{"compound": "B1 AlN", "system": "Mg at the Al position", "method": "ML-HSE", "remark": "further charges may be stable", "(0/−1) charge transition level above the VBM [eV]": 0.0}
{"compound": "CuIn2LiSe4", "space_group": "I-4, #82", "system": "Se on the In site", "method": "ML-r²SCAN+rVV10 with HSE06 band edges", "remark": "further charges may be stable", "(0/−1) charge transition level above the VBM [eV]": 1.0}
{"compound": "Al2Cu2STe3", "space_group": "C2, #5", "system": "Mg at the Al position", "method": "ML-HSE", "remark": "further charges may be stable", "(0/−1) charge transition level above the VBM [eV]": 0.0}
{"compound": "BaGe3HfO9", "space_group": "P-6c2, #188", "system": "vacancy on the O sublattice", "method": "ML-HSE", "remark": "further charges may be stable", "(0/−1) charge transition level above the VBM [eV]": 5.1}
{"compound": "FeRuSiTi", "space_group": "F-43m, #216", "system": "B at the Si position", "method": "ML-HSE", "remark": "further charges may be stable", "(0/−1) charge transition level above the VBM [eV]": 0.0}
{"compound": "AlO5SrTa", "space_group": "C2/c, #15", "system": "vacancy on the O sublattice", "method": "ML-r²SCAN with HSE06 band edges", "remark": "further charges may be stable", "(0/−1) charge transition level above the VBM [eV]": 5.1}
{"compound": "Al2Cu2SSe3", "space_group": "C2, #5", "system": "P at the S position", "method": "ML-HSE", "remark": "further charges may be stable", "(0/−1) charge transition level above the VBM [eV]": 0.7}
{"compound": "CsNaSe", "space_group": "P4/nmm", "system": "Si on Se's site", "method": "ML-HSE", "remark": "further charges may be stable", "(0/−1) charge transition level above the VBM [eV]": 2.4}
{"compound": "Na2Pb3S6Zr", "space_group": "C2/m, #12", "system": "Zr on the Na site", "method": "ML-r²SCAN+rVV10 with HSE06 band edges", "remark": "further charges may be stable", "(0/−1) charge transition level above the VBM [eV]": 1.8}
{"compound": "InGa3N4", "space_group": "Cm", "system": "Ru on In's site", "method": "ML-DD-RSH-CAM", "remark": "further charges may be stable", "(0/−1) charge transition level above the VBM [eV]": 2.7}
{"compound": "BeGd6N3O15Tl", "space_group": "R3, #146", "system": "vacancy on the O sublattice", "method": "ML-HSE", "remark": "further charges may be stable", "(0/−1) charge transition level above the VBM [eV]": 2.7}
{"compound": "Ga2Ge2SeTe", "space_group": "R3m, #160", "system": "vacancy on the Te sublattice", "method": "ML-HSE", "remark": "further charges may be stable", "(0/−1) charge transition level above the VBM [eV]": 0.5}
{"compound": "Zn3O2Se", "space_group": "P1", "system": "Li on Zn's site", "method": "ML-r²SCAN with HSE06 band edges", "remark": "further charges may be stable", "(0/−1) charge transition level above the VBM [eV]": 0.4}
{"compound": "As8Ga7In", "space_group": "F-43m, #216", "system": "Mg at the In position", "method": "ML-DD-RSH-CAM", "remark": "further charges may be stable", "(0/−1) charge transition level above the VBM [eV]": 0.0}
{"compound": "Mo2SeS3", "space_group": "I-4", "system": "S vacancy", "method": "ML-r²SCAN+rVV10 with HSE06 band edges", "remark": "further charges may be stable", "(0/−1) charge transition level above the VBM [eV]": 0.9}
{"compound": "Gd8N3PSe6", "space_group": "Cm, #8", "system": "Mn at the Gd position", "method": "ML-HSE", "remark": "further charges may be stable", "(0/−1) charge transition level above the VBM [eV]": 0.5}
{"compound": "AgClCr2Te3", "space_group": "P21/m, #11", "system": "P at the Cr position", "method": "ML-HSE", "remark": "further charges may be stable", "(0/−1) charge transition level above the VBM [eV]": 0.5}
{"compound": "As2Mg2Sr", "space_group": "P-3m1, #164", "system": "native As interstitial", "method": "ML-r²SCAN+rVV10 with HSE06 band edges", "remark": "further charges may be stable", "(0/−1) charge transition level above the VBM [eV]": 1.2}
{"compound": "Cd5S4Se", "space_group": "I-4m2, #119", "system": "Se on the Cd site", "method": "ML-r²SCAN+rVV10 with HSE06 band edges", "remark": "further charges may be stable", "(0/−1) charge transition level above the VBM [eV]": 1.8}
{"compound": "BeN2Re", "space_group": "P63/mmc, #194", "system": "vacancy on the Be sublattice", "method": "ML-HSE", "remark": "further charges may be stable", "(0/−1) charge transition level above the VBM [eV]": 0.1}
{"compound": "As7In8P", "space_group": "F-43m, #216", "system": "Mg at the In position", "method": "ML-r²SCAN+rVV10 with HSE06 band edges", "remark": "further charges may be stable", "(0/−1) charge transition level above the VBM [eV]": 0.0}
{"compound": "BaMoO4", "space_group": "I41/a, #88", "system": "Nb at the Mo position", "method": "ML-DD-RSH-CAM", "remark": "further charges may be stable", "(0/−1) charge transition level above the VBM [eV]": 3.1}
{"compound": "Ba2FInO3", "space_group": "P4/nmm, #129", "system": "Eu at the Ba position", "method": "ML-r²SCAN with HSE06 band edges", "remark": "further charges may be stable", "(0/−1) charge transition level above the VBM [eV]": 3.6}
{"compound": "AgMg2PSe4", "space_group": "P-6m2, #187", "system": "vacancy on the Ag sublattice", "method": "ML-r²SCAN with HSE06 band edges", "remark": "further charges may be stable", "(0/−1) charge transition level above the VBM [eV]": 0.1}